Calculated results with some random noise added

ferroelectric orthorhombic hafnia, Ti(Hf)–N(O) complex by approximate DFT-HSE06 → transition level above valence band (-1/-2) 4.05 eV